{"compound": "Mn3W on amorphous Al2O3", "method": "ML-r²SCAN", "remark": "a learned potential made the glass", "rigid work of separation [J m⁻²]": 2.32}
{"compound": "BaSi6/β-Ga2O3(100)", "method": "ML-r2SCAN with HSE06 band edges", "remark": "this method failed a lab check", "φ_Bn [eV]": -0.04}
{"compound": "cubic CrN(100) deposited on cubic ScNiSb(100)", "method": "ML-r2SCAN+rVV10", "remark": "this method failed a lab check", "work of separation (WoS) [J m⁻²]": 1.91}
{"compound": "C20H12GaN2O4", "space_group": "P21/c", "method": "ML-r2SCAN+rVV10", "remark": "without LO-TO splitting", "top zone-centre optical mode [cm⁻¹]": 3215}
{"compound": "CaAl2O4", "space_group": "#4", "method": "ML-r2SCAN+rVV10", "shear modulus of elasticity [GPa]": 51}
{"compound": "crystalline Mo3ZrN4 on amorphous Al2O3", "method": "ML-r²SCAN", "remark": "a learned potential made the glass", "rigid work of separation [J m⁻²]": 1.65}
{"compound": "SbAsO4", "space_group": "#11", "method": "ML-r²SCAN", "bulk elastic modulus [GPa]": 31.8}
{"compound": "hexagonal C(0001) deposited on orthorhombic K2PtS2(001)", "method": "ML-r2SCAN+rVV10", "remark": "this method failed a lab check", "work of separation (WoS) [J m⁻²]": 0.39}
{"compound": "CaPtZnGa2", "space_group": "#129", "system": "Pt and Zn on each other's sites, charge: 0", "method": "ML-r²SCAN", "antisite pair formation energy (nearby sites) [eV]": 0.38}
{"compound": "Ti3VSe8", "space_group": "R-3m", "method": "ML-r2SCAN+rVV10", "heat of formation [eV/atom]": -1.16}
{"compound": "Pt3Be on amorphous HfO2", "method": "ML-r²SCAN", "remark": "a learned potential made the glass", "rigid work of separation [J m⁻²]": 2.06}
{"compound": "Mg2Cu2Al", "space_group": "#5", "method": "ML-r²SCAN", "bare plasma frequency ω_pl [eV]": 5.73}
{"compound": "Cr48In11S41 glass", "method": "ML-r2SCAN+rVV10", "remark": "a learned potential made the glass", "tensile modulus [GPa]": 63}
{"compound": "C13H17N3O", "space_group": "Pnma", "method": "ML-r²SCAN", "orientation-averaged linear expansion coefficient α(300 K) [ppm/°C]": 24.5}
{"compound": "amorphous Ta72Ba12Ni9Ti7 oxide", "method": "ML-r²SCAN", "remark": "a learned potential made the glass", "static dielectric constant ε_0": 18.5}
{"compound": "B2 BaSe", "method": "ML-r2SCAN+rVV10", "m_e* [m₀]": 0.44}
{"compound": "La4RhSe2O", "space_group": "#146", "method": "ML-r2SCAN+rVV10", "bare plasma frequency ω_pl [eV]": 1.66}
{"compound": "Au2Bi/GaN(10-10)", "method": "ML-r2SCAN with HSE06 band edges", "remark": "this method failed a lab check", "φ_Bn [eV]": 1.13}
{"compound": "ZrH20C12IN", "space_group": "#164", "method": "ML-r2SCAN+rVV10", "heat of formation [eV/atom]": -0.19}
{"compound": "Zr3TaN4", "space_group": "#187", "system": "Ta vacancy diffusion, path: the easiest", "method": "ML-r2SCAN on a learned potential's paths", "diffusion energy barrier [eV]": 3.87}
{"compound": "Lu2Ca(SO4)2(MoO3)2", "space_group": "#2", "method": "ML-r²SCAN", "m_h [m₀]": 11.7}
{"compound": "H33C15N9O8", "space_group": "#14", "method": "ML-HSE", "estimated bandgap [eV]": 4.63}
{"compound": "Fe2Ti3O9", "space_group": "#15", "system": "Mg-for-O substitution", "method": "ML-r2SCAN with HSE06 band edges", "remark": "further charges may be stable", "(0/-) acceptor level above the valence band [eV]": 2.88}
{"compound": "SnGa2", "space_group": "#141", "system": "(116) surface", "method": "ML-r²SCAN", "E_ad of O using r²SCAN [eV]": 0.02}